Q: What does ML-r²SCAN give for cubic Tl2InFe6Si3 (space group Pm-3m)?
A: The density of states at the Fermi level is 0.604 per eV per atom.

Q: What does ML-r²SCAN give for Ti24N31 (space group Cmmm)?
A: The bulk resistivity × electron mean free path is 43.8 ×10⁻¹⁶ Ω m².